Surrogate-model predictions

Formula & Space group & Case & Theory & Binding energy (positive if they attract) (Fermi level at the host's own trapped hole's level) [eV] \\
\hline
monoclinic HfO$_2$ & P2$_1$/c & substitutional Mo impurity at the Hf site neighboring an O vacancy & estimated HSE06 & -0.84 \\